Estimates for ideal, clean interfaces

P63mc MoN(11-20) on P42/mnm MoO2(100) by surrogate r2SCAN+rVV10 -> interfacial work of separation 2.7 J/m^2
film of Re(0001) on Bi$_{2}$O$_{3}$($\bar{1}$01) by surrogate r2SCAN+rVV10 (remark: this method failed a lab check: a work of adhesion's change between two substrates) -> interfacial work of separation 1.6 J/m^2
Ca(111)/NbAs(101) interface by surrogate r2SCAN+rVV10 -> interfacial work of separation 2.5 J/m^2
I4/mmm TiH2(101) on I4/mcm CoSn2(100) by surrogate r2SCAN+rVV10 -> interfacial work of separation 1.4 J/m^2
Pt(110)/TaO$_{2}$(100) interface by surrogate r2SCAN+rVV10 -> interfacial work of separation 2.6 J/m^2
Pb(100)/Nb$_{4}$N$_{5}$(001) interface by surrogate r2SCAN+rVV10 -> interfacial work of separation 0.9 J/m^2
rhombohedral BaSnF6(10-10)/tetragonal HfO2(001) by surrogate r2SCAN+rVV10 -> interfacial work of separation 1.2 J/m^2
Mo$_{5}$Si$_{3}$(110)/Ni$_{3}$Ge(110) interface by surrogate r2SCAN+rVV10 -> interfacial work of separation 5.1 J/m^2
Cu(100)/LaBO$_{3}$(101) interface by surrogate r2SCAN+rVV10 (remark: this method failed a lab check: work of separation) -> interfacial work of separation 0.9 J/m^2
NbSe$_{2}$(0001)/Ti$_{5}$Si$_{3}$(10$\bar{1}$0) interface by surrogate r2SCAN+rVV10 -> interfacial work of separation 2.8 J/m^2
LaCuO$_{3}$(10$\bar{1}$4)/SrMg$_{2}$Sb$_{2}$(10$\bar{1}$1) interface by surrogate r2SCAN+rVV10 (remark: this method failed a lab check: work of separation) -> interfacial work of separation 1.6 J/m^2
Pd$_{16}$S$_{7}$(110)/NdCd(110) interface by surrogate r2SCAN+rVV10 -> interfacial work of separation 3.3 J/m^2